Surrogate-model predictions

## CdZnTe$_{2}$(110)/SrGe interface
ML-r2SCAN with HSE06 band edges results
remark: this method failed a lab check
electron Schottky barrier: 0.1 eV

## Co3 Li1 Pd1 Zn3 (No. 22)
ML-DFT (r2SCAN) results
ΔH$_{f}$: -0.1 eV atom⁻¹

## TaCoAu (Cmcm), (110) surface
ML-DFT (r2SCAN) results
work function φ: 4.6 eV

## Co1 Li2 Se4 Sn1 (No. 21)
ML-DFT (r2SCAN) results
ΔH$_{f}$: -0.8 eV atom⁻¹

## Cu2 S3 Si1 (No. 36)
ML-r2SCAN+rVV10 results
predicted E$_{gap}$: 1.5 eV

## crystalline MoNb on a-HfO$_{2}$, with 4.5 O/nm² at the interface
ML-DFT (r2SCAN) results
remark: a learned potential made the glass
work of separation W$_{sep}$ without relaxation: 2.9 J/m^2

## MgSi7Ge7S22 (P-1), (011) surface
ML-r2SCAN+rVV10 results
ionization potential: 6.0 eV

## Mn2 O8 V3 (No. 173)
ML-r2SCAN+U+rVV10 results
bulk modulus: 137 GPa

## Cu5Y3Mn2O10 (P-1)
ML-hybrid DFT (HSE06) results
predicted E$_{gap}$: 2.4 eV

## As2 Sn1 Zn1 (No. 122), As interstitial (As$_{i}$)
ML-r2SCAN with HSE06 band edges results
remark: further charges may be stable
charge-state transition level (1+/0) referenced to the VBM: 0.6 eV

## Nb(110) bonded to CoSi(110) (FeSi structure)
ML-r2SCAN+rVV10 results
remark: this method failed a lab check
work of separation: 4.1 J/m^2

## (2 0 1)-oriented Ge3 Nb8 Si2 Te9 Zr5 surface (No. 55)
ML-optB86b-vdW results
work function φ: 4.6 eV

## Au6 Ga1 Pd2 (No. 2)
ML-DFT (r2SCAN) results
bulk modulus: 149 GPa

## Lu$_{3}$Mo on a-ZrO$_{2}$
ML-DFT (r2SCAN) results
remark: a learned potential made the glass; this method failed a lab check
effective gate work function φ$_{m}$,eff: 3.6 eV

## O9 Te2 V2 (No. 43)
ML-r2SCAN+rVV10 results
ΔH$_{f}$: -1.8 eV atom⁻¹

## Ni1 O7 P2 Sr1 (No. 2)
ML-r2SCAN+U results
bulk modulus: 75 GPa